Surrogate-model predictions

MgAg(110) on ThIr5(0001) | estimated r2SCAN+rVV10 | work of separation: 3.84 J m⁻²
bismuth oxysulfide (110) on calcium uranate (01-12) | estimated r2SCAN+rVV10 | work of separation: 0.44 J m⁻²